formula & space group & system & theory & remark & result \\
\hline
BeGa₂Se₂S₂ & Cccm, orthorhombic & - & ML-r2SCAN & - & hole mass 0.77 m_e \\
Mg4Zn3Cd9S16 & P21/c & - & ML-r2SCAN & - & mean lattice thermal conductivity with one isotope of each element at 300 K by the Boltzmann equation in r2SCAN 4.0 W/(m K) \\
KNbS5 & P21/c & - & ML-r2SCAN & - & predicted band gap 1.62 eV \\
Ca₃In₂As₄ & C2/c, monoclinic & As_In, at the chemical potential limit most favorable to the defect & ML-r2SCAN with HSE06 band edges & further charges may be stable & formation energy with Fermi level in mid gap 1.11 eV \\
Nb3Pt on amorphous ZrO2 & - & - & ML-r2SCAN & a learned potential made the glass & unrelaxed work of separation 3.27 J/m² \\
amorphous Ge₂₂Sb₅Se₆₃Te₁₀ & - & - & ML-r2SCAN+rVV10 & a learned potential made the glass & Young's modulus 14.9 GPa \\
amorphous Ge₃₉Sb₁₃Se₄₈ & - & - & ML-r2SCAN with HSE06's shift & a learned potential made the glass; this method failed a lab check & predicted Tauc gap 0.78 eV \\
junction between β-Ga₂O₃ and β-Al₀.₅In₀.₅GaO₃ on β-AlIn₀.₂₅Ga₀.₇₅O₃(010) & - & - & an ML model of a dielectric-dependent hybrid + spin-orbit coupling & this method failed a lab check & hole barrier from the first layer into the second -0.25 eV \\
BiSbTe₂ & R3̄m, rhombohedral & (213̄1)-oriented surface & ML-RPBE & - & adsorption energy of O by RPBE 1.09 eV \\
Bi2Ni2S5 & P-3 & neutral S vacancy, S-rich & ML-r2SCAN+rVV10 & - & defect formation energy 1.47 eV \\
a-Si0.63Sn0.32Ba0.05O0.86N0.73 & - & - & ML-r2SCAN & a learned potential made the glass & static dielectric constant 11.5 \\
V₃Ni gate on amorphous HfO₂, interfacial oxygen 7 nm⁻² & - & - & ML-r2SCAN & a learned potential made the glass & unrelaxed work of separation 3.11 J/m² \\
Fe₄CuNi₁₈Rh & I4̄m2, tetragonal & neutral V_Ni, at the Ni-rich extreme & ML-r2SCAN & - & defect formation energy 1.39 eV \\
Ba₃Bi gate on amorphous HfSiO₄ & - & - & ML-r2SCAN & a learned potential made the glass & unrelaxed work of separation 2.37 J/m² \\
amorphous Ta₃₈N₅₅H₇ (density 2.559 g/cm³) & - & - & ML-r2SCAN & a learned potential made the glass & static dielectric constant 18.7 \\
amorphous Y₀.₄₇Ge₀.₄₄Ba₀.₀₉O₁.₁₇₇N₀.₃₃₂ & - & - & ML-r2SCAN & a learned potential made the glass & static dielectric constant 14.9 \\
LaLuO3/YScO3 on GdScO3(001) & - & - & an ML model of a dielectric-dependent hybrid + spin-orbit coupling & this method failed a lab check & hole barrier from the first layer into the second 0.40 eV \\
Sr2SnC3 & Pmmm & - & ML-r2SCAN & - & plasma frequency 3.62 eV \\
Pb₃MgSe₄ & R3̄m, rhombohedral & neutral V_Se, at the Se-rich extreme & ML-r2SCAN+rVV10 & - & defect formation energy 2.66 eV \\
SiO₂/HfO₂ (amorphous, oxide dipole layer with Sr/Ce = 50/50) & - & - & ML-r2SCAN & a learned potential made the glass; this method failed a lab check; the HfO2 is largely crystalline & threshold shift -0.727 V \\
LaYZn₂Ni₂Ag₂ & Pmm2, orthorhombic & neutral V_La, at the La-rich extreme & ML-r2SCAN & - & defect formation energy 3.11 eV \\
amorphous 45Ta₂O₅-47.3SiO₂-7.6Y₂O₃ (mol%) & - & - & ML-r2SCAN with HSE06's shift & a learned potential made the glass; this method failed a lab check & predicted Tauc gap 4.94 eV \\
Cu₂CdGeTe₂Se₂ & Fmm2, orthorhombic & B_Ge & ML-r2SCAN+rVV10 with HSE06 band edges & further charges may be stable & transition level above valence band (0/-1) 0.03 eV \\
In2GaAs3 & I-4m2 & (100) surface, from the bulk band edges & ML-HSE06 & - & ionization potential 5.17 eV \\